| compound | space group | case | functional | work function [eV] |
|---|---|---|---|---|
| (001) orthorhombic La2Au3Sb surface | Pmm2, no. 25 | - | ML-r²SCAN | 3.61 |
| AgPt2In4 | Pnma | (001) surface | ML-r²SCAN | 4.17 |
| Gd2RhHg | Fm-3m | (110) surface | ML-r2SCAN+rVV10 | 3.39 |
| (210) orthorhombic Ni2P surface | Pnma, no. 62 | - | ML-r²SCAN | 5.02 |
| (310) tetragonal LiNi4O5 surface | I4/m, no. 87 | - | ML-r²SCAN | 4.64 |
| (001) orthorhombic TbNiAl2 surface | Cmcm, no. 63 | - | ML-r²SCAN | 4.10 |
| (101) monoclinic Sc5Si surface | C2/m, no. 12 | - | ML-r²SCAN | 3.34 |
| (110) tetragonal Ca5Pb4 surface | P4_12_12, no. 92 | - | ML-r²SCAN | 3.45 |